A machine-learned model estimated all of the following values to approximate the stated functional; they are not calculations or measurements. Some random noise has been added.

If surrogate r2SCAN meta-GGA is used for one tungsten atom in an interstitial position where a-Y0.8Al0.2O1.5 meets Si (001) (remark: an idealized interface; a learned potential made the glass), the resulting minimum segregation energy (interface minus semiconductor interior, at the most favourable site) is about 0.3 eV.
In the surrogate r2SCAN meta-GGA description of Pd (001) on IrO2 (110) (rutile structure) with a sheet density of 1.4e15 boron atoms per cm² between them (remark: not checked against measurements), the impurity-modified work of separation is 2.9 J/m^2.
Checked the surrogate HSE06 hybrid DFT trap binding energy (last interstitial only, all species neutral, positive if trapped) for diamond-cubic germanium (Fd-3m, no. 227) containing one nitrogen atom in an interstitial position attached to the vacancy-dopant cluster Mg4V and got 4.8 eV.
Property: relaxed separation work (lower of the values for leaving the impurity on the film or on the substrate); system: the Re (0001)/Pb-ended PbTiO3 (100) (tetragonal perovskite structure) boundary decorated with chromium at an areal density of 11.5 nm^-2 (remark: this method failed a lab check: a work of adhesion's change between two substrates); surrogate r2SCAN+rVV10 value: 2.6 J/m^2.
